Estimated by a model fitted to DFT

Calculations on orthorhombic V2B3(010)/stannite Cu2CdGeTe4(001) with surrogate r²SCAN+rVV10 (remark: this method failed a lab check: work of separation) yield a work of separation of 2.13 J/m².
Calculations on hexagonal lanthanum(0001)/cubic calcium(111) with surrogate r²SCAN+rVV10 yield a work of separation of 1.29 J/m².
Calculations on tin(100) on a zinc metatitanate (0001) substrate with surrogate r²SCAN+rVV10 (remark: this method failed a lab check: a work of adhesion's change between two substrates) yield a work of separation of 0.62 J/m².
Calculations on bcc tungsten(100)/fcc aluminum(110) with surrogate r²SCAN+rVV10 yield a work of separation of 4.95 J/m².
Calculations on B2 TiTc(100)/hcp erbium(0001) with surrogate r²SCAN+rVV10 yield a work of separation of 4.14 J/m².
With surrogate r²SCAN+rVV10, we obtain for tetragonal Nb4O5(101)/tetragonal CuAu(110) a work of separation of 2.22 J/m².
With surrogate r²SCAN+rVV10, we obtain for tetragonal Si3Ge(112) [diamond structure (110)]/orthorhombic Na2PtO2(010) a work of separation of 1.21 J/m².
Calculations on cubic TbHg(111)/zircon-type NbBO4(110) with surrogate r²SCAN+rVV10 (remark: this method failed a lab check: work of separation) yield a work of separation of 2.46 J/m².
Calculations on P-31m Ta2N(11-2-1) on P6/mmm BaAg5(10-10) with surrogate r²SCAN+rVV10 yield a work of separation of 2.28 J/m².
Calculations on C15 ScNi2(100)/tetragonal Mo5Ge3(100) with surrogate r²SCAN+rVV10 yield a work of separation of 3.12 J/m².
Calculations on tetragonal V3B2(100)/tetragonal InGaSb2(100) [zincblende (110)] with surrogate r²SCAN+rVV10 (remark: this method failed a lab check: work of separation) yield a work of separation of 2.45 J/m².
Calculations on 1T-PdTe2(0001)/cubic barium zirconate (100) with surrogate r²SCAN+rVV10 (remark: this method failed a lab check: work of separation) yield a work of separation of 0.49 J/m².
Calculations on cubic Nb3Pt(110)/monoclinic scandium tantalate (110) with surrogate r²SCAN+rVV10 (remark: this method failed a lab check: work of separation) yield a work of separation of 2.65 J/m².
Calculations on cubic potassium hexachloroplatinate (111)/rhombohedral barium hexafluorosilicate (11-20) with surrogate r²SCAN+rVV10 yield a work of separation of 0.33 J/m².
With surrogate r²SCAN+rVV10, we obtain for rhombohedral HgIn(10-14)/tetragonal Cu2CdSiTe4(103) (remark: this method failed a lab check: work of separation) a work of separation of 0.87 J/m².
With surrogate r²SCAN+rVV10, we obtain for bcc tungsten(111)/hexagonal vanadium diboride (10-11) a work of separation of 4.4 J/m².
Calculations on Im-3m W(111) on Im-3m Mo(100) with surrogate r²SCAN+rVV10 yield a work of separation of 5.73 J/m².
Calculations on Pb(111) on Li2O(111) (antifluorite structure) with surrogate r²SCAN+rVV10 (remark: this method failed a lab check: a work of adhesion's change between two substrates) yield a work of separation of 0.35 J/m².
Calculations on trigonal silver subfluoride (01-11)/trigonal IrGe4(10-11) with surrogate r²SCAN+rVV10 yield a work of separation of 1.47 J/m².
Calculations on hexagonal scandium monotelluride (10-11)/fcc silver(100) with surrogate r²SCAN+rVV10 yield a work of separation of 1.66 J/m².
With surrogate r²SCAN+rVV10, we obtain for orthorhombic Pt3Ge2(100)/orthorhombic magnesium germanium nitride (100) (remark: this method failed a lab check: work of separation) a work of separation of 2.29 J/m².
Calculations on Pm-3n Nb3Ge(100) on P63/mmc Li3P(0001) with surrogate r²SCAN+rVV10 (remark: this method failed a lab check: work of separation) yield a work of separation of 1.76 J/m².
With surrogate r²SCAN+rVV10, we obtain for monoclinic Nb2Se(100)/tetragonal dysprosium oxytelluride (101) (remark: this method failed a lab check: work of separation) a work of separation of 1.23 J/m².
Calculations on Pd(001) on Na2O(111) (antifluorite structure) with surrogate r²SCAN+rVV10 (remark: this method failed a lab check: a work of adhesion's change between two substrates) yield a work of separation of 0.75 J/m².